# Approximate values from a learned model (not simulated directly)

ML-HSE06+SOC predicts that the In0.25Ga0.75P0.375Sb0.625/In0.125Al0.875P0.75Sb0.25 heterojunction, (001) orientation, at the in-plane lattice constant of InAs (remark: this method failed a lab check) has an electron barrier from the first layer into the second of 0.05 eV.
ML-r2SCAN gives hexagonal Sr3GaN3 in P63/m, hexagonal (temperature: 300) a mean lattice thermal conductivity with one isotope of each element at 300 K by the Boltzmann equation in r2SCAN of 5.3 W/(m K).
ML-r²SCAN+rVV10 predicts that monolayer WSe2 in contact with Hf(10-10) has a unrelaxed work of separation of 1.67 J/m².
ML-HSE06 gives GeNbSe in P4/nmm an estimated band gap of 0.00 eV.
ML-r2SCAN predicts that Y and Eu on each other's sites in EuY2O4Cl in P4/mmm (charge: 0) has an energy to exchange two nearby atoms of 0.68 eV.
ML-r²SCAN+rVV10 gives melt-quenched amorphous Zr0.72Si0.14W0.14O2.14 (remark: a learned potential made the glass) a density of 5.25 g/cm³.
ML-r²SCAN with HSE06 band edges predicts that a hydrogen interstitial defect (H_i) in monoclinic Nb2O5 (niobium pentoxide) in C2/c, monoclinic (at the allowed chemical potentials that minimize its formation energy) (remark: further charges may be stable) has a formation energy with Fermi level in mid gap of -0.58 eV.
ML-PBEsol+U predicts that monoclinic Sr8Ni4O15 in C2/m, monoclinic has an electronic permittivity of 7.12.
ML-r²SCAN+rVV10 predicts that Pnma Sr2Ge(001) on P4/mmm TaRu(101) (remark: this method failed a lab check) has a work of separation of 1.99 J/m².
ML-r²SCAN+U+rVV10 gives PtFeO3 in Pnma a shear modulus of 73 GPa.
ML-r²SCAN on a learned potential's paths gives Sn migration by the vacancy mechanism in TaSn3 in I4/mmm (path: the easiest) a migration barrier of 0.55 eV.
ML-r²SCAN+rVV10 with HSE06 band edges predicts that monolayer TiS3 on MoSi2(110) (remark: this method failed a lab check) has an electron barrier of 0.16 eV.
ML-r2SCAN predicts that Si(111) with a Pd3P overlayer has an interface energy of -0.13 J/m².
ML-r2SCAN gives TaCr2 on β-Ga2O3(100) an interface energy of -0.51 J/m².
ML-r2SCAN predicts that triclinic Pd2Pt5B2 in P-1, triclinic has an estimated band gap of 0.00 eV.
ML-r2SCAN gives monoclinic CsTlP2S6 in C2/c, monoclinic a hole mass of 2.67 m_e.